Task: estimate the ML-r2SCAN+rVV10 with HSE06 band edges result for P63/mmc Ru(0001) on P63/mmc MoS2(0001) (remark: this method failed a lab check).
Answer: electron Schottky barrier 0.60 eV

Q: What does ML-r2SCAN with HSE06 band edges give for a $\mathrm{Al_{Sn}}$ center in ordered Sn$_{0.75}$Ge$_{0.25}$O$_{2}$ (Immm) (in the growth that favours it most) (remark: further charges may be stable)?
A: The defect formation enthalpy with the Fermi energy at midgap is 1.27 eV.

Q: What does ML-r2SCAN+rVV10 give for C20H24Se4O6 (P-1)?
A: The heat of formation is -0.21 eV/atom.

Task: estimate the ML-r2SCAN+rVV10 with HSE06 band edges result for a cubic Co$_{2}$MnSi (110)/monoclinic Cu$_{2}$SnS$_{3}$ (010) stack (remark: this method failed a lab check).
Answer: electron Schottky barrier -0.20 eV

Task: estimate the ML-r2SCAN+rVV10 result for Br1 H11 N2 O2 Te11 (P2$_{1}$).
Answer: average electron effective mass 0.78 m_e

Task: estimate the ML-r2SCAN result for C10 Ni3 Rh6 Sr1 V3 (I$\bar{4}$).
Answer: Drude plasma frequency 2.00 eV

Task: estimate the ML-r2SCAN result for the (1 0 0) Ba2 O11 U3 surface (Cm).
Answer: surface energy γ 0.63 J m-2

Task: estimate the ML-HSE06 result for Ca1 Mn1 O2 (R$\bar{3}$m).
Answer: optical permittivity ε$_{opt}$ 3.86